Surrogate-model predictions

film of Dy(10-10) on TaN(11-20) [P-6m2] by surrogate r²SCAN+rVV10 → interfacial work of separation 3.53 J/m²
film of Lu(10-10) on ZrNi3(0001) by surrogate r²SCAN+rVV10 → interfacial work of separation 3.66 J/m²
film of Ca(111) on BaAu2P4(001) by surrogate r²SCAN+rVV10 (remark: this method failed a lab check: work of separation) → interfacial work of separation 2.46 J/m²
film of La10Si8O3(10-10) on LaRu2(111) by surrogate r²SCAN+rVV10 → interfacial work of separation 2.31 J/m²